{"formula": "InSe(0001) (P6₃/mmc)/ThP(100) stack", "xc": "ML-r2SCAN+rVV10", "remark": "this method failed a lab check", "ideal work of separation (W_sep) [J/m²]": 0.8}
{"formula": "KAuO₂(010)/BiOI(001) stack", "xc": "ML-r2SCAN+rVV10", "remark": "this method failed a lab check", "ideal work of separation (W_sep) [J/m²]": 0.2}
{"formula": "R-3m Bi2Se3(0001) on Pnma GeSe(001), fit 2", "xc": "ML-r2SCAN+rVV10", "remark": "this method failed a lab check", "ideal work of separation (W_sep) [J/m²]": 0.3}
{"formula": "Ar(100)/monoclinic HfZrO₄(001) [ferroelectric hafnia (100)] stack", "xc": "ML-r2SCAN+rVV10", "remark": "this method failed a lab check", "ideal work of separation (W_sep) [J/m²]": 0.2}
{"formula": "NdGa₂(101̄1)/HfW₂(110) stack", "xc": "ML-r2SCAN+rVV10", "remark": "this method failed a lab check", "ideal work of separation (W_sep) [J/m²]": 3.5}
{"formula": "F-43m BeS(110) on P42/mnm SnO2(110)", "xc": "ML-r2SCAN+rVV10", "remark": "this method failed a lab check", "ideal work of separation (W_sep) [J/m²]": 0.9}
{"formula": "Ti₅Se₄(110)/LuS(100) stack", "xc": "ML-r2SCAN+rVV10", "remark": "this method failed a lab check", "ideal work of separation (W_sep) [J/m²]": 1.0}
{"formula": "P6/mmm SrAg5(10-10) on P63/mmc Ru(0001)", "xc": "ML-r2SCAN+rVV10", "remark": "this method failed a lab check", "ideal work of separation (W_sep) [J/m²]": 2.7}